Machine-learning estimates, not calculations

Within ML-predicted r2SCAN, Re migration by the interstitial mechanism in SrTiO3 (I4/mcm) (tetragonal, charge +3) is found to have a migration barrier of 1.96 eV. Ba migration by the interstitial mechanism in GaSb (F-43m) (zinc-blende, charge +2) was studied in surrogate HSE06, where its migration barrier equals 1.4 eV. Within ML-predicted r2SCAN, migration of the P interstitial in CdTe (cadmium telluride) (neutral charge state) is found to have a migration barrier of 0.57 eV. Vacancy-assisted diffusion of substitutional Pt on N sites in hexagonal TaN (tantalum mononitride) (P-6m2, hexagonal) (WC-type) was studied in surrogate r2SCAN, where its migration barrier equals 4.99 eV. Migration of the In interstitial in hexagonal SiC (silicon carbide) (P63mc, hexagonal) (4H, 1+ charge state) was studied in ML-predicted r2SCAN, where its migration barrier equals 2.03 eV. Migration of the Zr interstitial in cubic Sc2O3 (scandium(III) oxide) (Ia-3, cubic) (bixbyite, 4+ charge state) was studied in ML-estimated r2SCAN, where its migration barrier equals 2.26 eV. Within surrogate r2SCAN, vacancy-assisted diffusion of substitutional I on As sites in tetragonal InGaAs2 (P-4m2, tetragonal) (ordered zinc-blende, 1+ charge state) is found to have a migration barrier of 2.7 eV. Ti migration by the interstitial mechanism in AlN (P63mc) (wurtzite, charge +4) was studied in ML-r2SCAN, where its migration barrier equals 1.96 eV.